Estimates from a network trained on simulations (not first-principles results)

ML-r²SCAN with HSE06 band edges run on lutetium orthovanadate (LuVO4) in I4_1/amd, Cl(O) (remark: further charges may be stable) finished: (+/0) CTL above the VBM = 3.17 eV
ML-r²SCAN+rVV10 with HSE06 band edges run on RbCuUSe3 in Cmcm, Vac(Se) (remark: further charges may be stable) finished: (+/0) CTL above the VBM = 0.99 eV
ML-HSE06 run on calcium sulfide (CaS) in Fm-3m, F(S) (remark: further charges may be stable) finished: (+/0) CTL above the VBM = 3.40 eV
ML-r²SCAN+rVV10 with HSE06 band edges run on Nb2PS10 in P2_12_12, N(S) (remark: further charges may be stable) finished: (+/0) CTL above the VBM = 0.23 eV
ML-r²SCAN+rVV10 with HSE06 band edges run on Eu2RuH6 in Fm-3m, H(Ru) (remark: further charges may be stable) finished: (+/0) CTL above the VBM = 1.13 eV
ML-HSE06 run on Cd4ZnTe5 in R3m, Ga(Cd) (remark: further charges may be stable) finished: (+/0) CTL above the VBM = 1.58 eV
ML-HSE06 run on PtSiSb in Pbca, H(i) (remark: further charges may be stable) finished: (+/0) CTL above the VBM = 0.29 eV
ML-r²SCAN with HSE06 band edges run on CsNa3Ag2RuF10 in P312, F vacancy (remark: further charges may be stable) finished: (+/0) CTL above the VBM = 1.32 eV
ML-DD-RSH-CAM run on NaInSeS in Cc, Tm(In) (remark: further charges may be stable; 4f levels left out) finished: (+/0) CTL above the VBM = 0.69 eV
ML-HSE06 run on Sc3AlN4 in Cm, Sc vacancy (remark: further charges may be stable) finished: (+/0) CTL above the VBM = 1.25 eV
ML-DD-RSH-CAM run on BaAsO3 in P1, Vac(O) (remark: further charges may be stable) finished: (+/0) CTL above the VBM = 2.81 eV
ML-DD-RSH-CAM run on HfO2 in Pca21, Sn on Hf's site (remark: further charges may be stable) finished: (+/0) CTL above the VBM = 1.23 eV
ML-HSE06 run on Bi4Te3S3 in R3m, Vac(Te) (remark: further charges may be stable) finished: (+/0) CTL above the VBM = 0.78 eV
ML-r²SCAN+rVV10 with HSE06 band edges run on Cd3ZnTe4 in P-43m, Te(Zn) (remark: further charges may be stable) finished: (+/0) CTL above the VBM = 0.45 eV
ML-r²SCAN with HSE06 band edges run on Ca3(CO3)2 in R-3c, Vac(C) (remark: further charges may be stable) finished: (+/0) CTL above the VBM = 1.60 eV
ML-HSE06 run on BaNaCuNO2 in Cm, Cr on Cu's site (remark: further charges may be stable) finished: (+/0) CTL above the VBM = 1.43 eV